Formula, Space group, System, Method, Remark, Result
Al4Pd4Ga3, "Immm, no. 71", -, ML-r²SCAN, -, predicted band gap 0.00 eV
amorphous La83Al17 oxynitride with 73% N, -, -, ML-r2SCAN with HSE06's shift, a learned potential made the glass; this method failed a lab check, predicted optical gap E_opt from Tauc extrapolation 2.59 eV
In0.375Ga0.625As0.8125Sb0.1875/InP interface (substrate: InP(110)), -, -, ML-HSE06 + SOC, this method failed a lab check, ΔEv (In0.375Ga0.625As0.8125Sb0.1875 relative to InP) 0.67 eV
WAg2TeO6, "P-31c, no. 163", -, ML-r²SCAN, without LO-TO splitting, highest optical phonon frequency at Γ 808 cm⁻¹
ZnZrN2, P42/mmc, -, ML-r²SCAN, -, electronic dielectric permittivity εel (r2SCAN meta-GGA) 7.22
AlTi6As2, "F-43m, no. 216", -, ML-r²SCAN, -, shear elastic modulus 55 GPa
H-terminated diamond(110)/Pd3B interface, -, -, ML-r2SCAN with HSE06 band edges, this method failed a lab check, φBn 4.87 eV
ZnSb2PtWO9, "P-1, no. 2", -, ML-r²SCAN, -, static relative permittivity 24.7
PaAcCs6S8O8, "R-3m, no. 166", -, ML-r2SCAN+rVV10, -, average electron effective mass 20.0 m_0
ZnO, "Fm-3m, no. 225", "O vacancy (v_O) diffusion, ion charge: -2, path: the easiest", ML-HSE06 on a learned potential's paths, -, migration energy barrier 1.36 eV
Sc2HoLaO6(100), "Pmc21, no. 26", -, ML-r²SCAN, -, surface energy σ 1.35 J m⁻²
BiGaSe3, Ama2, "(010) surface, from the bulk band edges", ML-r2SCAN+rVV10, -, VBM depth below vacuum 6.00 eV